Machine-learning estimates, not calculations

ML-HSE06 gives Cd on the Zn site paired with Fe on the Zn site (Cd_Zn–Fe_Zn) in wurtzite OZn (space group P63mc) (remark: shallow levels aren't counted) a donor ionization energy (+/0) of 0.69 eV.
surrogate HSE06 predicts that S on Si's site next to interstitial Cr in 3C-SiC (space group F-43m) (remark: shallow levels aren't counted) has a triple donor level (3+/2+) below Ec of 1.93 eV.
surrogate HSE06 gives Cu at an interstitial site paired with Na at an interstitial site (Cu_i–Na_i) in quartz (O2Si) (space group P3221) (remark: shallow levels aren't counted) a triple donor level (3+/2+) below Ec of 6.87 eV.
ML-estimated HSE06 gives Ca on the Al site paired with Sn on the Al site (Ca_Al–Sn_Al) in wurtzite AlN (space group P63mc) (remark: shallow levels aren't counted) a transition level (0/2-) below Ec of 0.7 eV.
estimated HSE06 gives P on Si's site next to Sr on Si's site in diamond cubic Si (space group Fd-3m) (remark: shallow levels aren't counted) an acceptor level (0/-) below Ec of 0.43 eV.
ML-predicted HSE06 gives Al on the Hf site paired with B on the Zr site (Al_Hf–B_Zr) in ordered Hf0.5Zr0.5O2 (space group Pc) (long-range-ordered alloy) (remark: shallow levels aren't counted) a donor ionization energy (+/0) of 4.77 eV.
estimated HSE06 predicts that a Sb substitutional paired with vanadium at an interstitial site in diamond-cubic Ge (space group Fd-3m) (remark: shallow levels aren't counted) has a donor ionization energy (+/0) of 0.12 eV.
ML-predicted HSE06 gives Bi on the Ge site paired with Ca on the Si site (Bi_Ge–Ca_Si) in zincblende Si0.5Ge0.5 (long-range-ordered alloy) (remark: shallow levels aren't counted) a donor ionization energy (+/0) of 0.93 eV.
ML-predicted HSE06 predicts that C on the O site paired with K at an interstitial site (C_O–K_i) in monoclinic Ga2O3 (remark: shallow levels aren't counted) has a transition level (3+/+) below Ec of 2.2 eV.
surrogate HSE06 gives P on the O site paired with an Al monovacancy (P_O–V_Al) in α-Al2O3 (remark: shallow levels aren't counted) an acceptor level (0/-) below Ec of 4.93 eV.
ML-estimated HSE06 predicts that W on the Hf site paired with Cr at an interstitial site (W_Hf–Cr_i) in m-HfO2 (remark: shallow levels aren't counted) has a double donor level (2+/+) below Ec of 2.51 eV.
estimated HSE06 predicts that Be on the Zn site paired with F at an interstitial site (Be_Zn–F_i) in GaInO4Zn (space group P2/m) (long-range-ordered alloy) (remark: shallow levels aren't counted) has an acceptor level (0/-) below Ec of 1.74 eV.
estimated HSE06 predicts that Al on La's site next to I on O's site in hexagonal La2O3 (space group P-3m1) (remark: shallow levels aren't counted) has a transition level (5+/3+) below Ec of 4.86 eV.
ML-estimated HSE06 predicts that Cr at an interstitial site paired with F at an interstitial site (Cr_i–F_i) in rutile O2Sn (remark: shallow levels aren't counted) has a donor ionization energy (+/0) of 0.19 eV.
surrogate HSE06 predicts that Ti on the Y site paired with N at an interstitial site (Ti_Y–N_i) in cubic O3Y2 (remark: shallow levels aren't counted) has a transition level (4+/3+) below Ec of 4.98 eV.
estimated HSE06 predicts that C on Ge's site next to Nb on Ge's site in rutile GeO2 (space group P42/mnm) (remark: shallow levels aren't counted) has an acceptor level (0/-) below Ec of 0.08 eV.